Estimates for ideal, clean interfaces

CeO₂(110) on top of rhombohedral InSe(0001) by ML-predicted r2SCAN+rVV10 → separation work 0.3 J m⁻²
ScGe(111) on top of NbIr₃(110) by ML-predicted r2SCAN+rVV10 → separation work 4 J m⁻²
ScAl₃N₄(010) [wurtzite (11-20)] on top of KH(110) by ML-predicted r2SCAN+rVV10 → separation work 1.1 J m⁻²
Fm-3m Al(110) on P-3m1 Mg3Nb6O11(10-10) by ML-predicted r2SCAN+rVV10 (remark: this method failed a lab check: work of separation) → separation work 1.9 J m⁻²
Pt(100) on top of Zr₃Al₃C₅(0001) by ML-predicted r2SCAN+rVV10 → separation work 4.8 J m⁻²
MoSi₂(101) on top of Rb₂O(111) by ML-predicted r2SCAN+rVV10 (remark: this method failed a lab check: work of separation) → separation work 0.8 J m⁻²
Lu₂Sn₂O₇(110) on top of InP(110) by ML-predicted r2SCAN+rVV10 → separation work 0.9 J m⁻²
VNi₃(112) on top of tetragonal YSi₂(103) by ML-predicted r2SCAN+rVV10 → separation work 3.4 J m⁻²
Cu₆Sn₅(100) on top of Pt(111) by ML-predicted r2SCAN+rVV10 → separation work 3.3 J m⁻²
LaPd₃(111) on top of Mo₃Ge(111) by ML-predicted r2SCAN+rVV10 → separation work 2.9 J m⁻²
IrO₂(100) on top of ZrTe(112̄0) by ML-predicted r2SCAN+rVV10 → separation work 3.6 J m⁻²
interface between Cu(001) and YSi(111) by ML-predicted r2SCAN+rVV10 (remark: this method has passed no lab check, and failed one on pairs that react) → ideal work of separation (W_sep) 2.4 J m⁻²